# Properties predicted by machine learning for real and hypothetical materials (not calculations)

Q: What does ML-r2SCAN meta-GGA give for a Ca5Sn3(21-30) slab (P63/mcm)?
A: The WF is 3.20 eV.

Task: estimate the ML-r2SCAN+rVV10 result for Fd-3m La2Hf2O7(110) on P3m1 CuScS2(11-20) (remark: this method failed a lab check).
Answer: work of separation 0.94 J/m^2

Task: estimate the ML-r2SCAN meta-GGA result for LuPdZn (P-62m).
Answer: plasma frequency 4.10 eV

Q: What does ML-r2SCAN+rVV10 give for two-layer Ta4Co2TiSe12 (remark: this method failed a lab check)?
A: The work of separation is 0.338 J/m^2.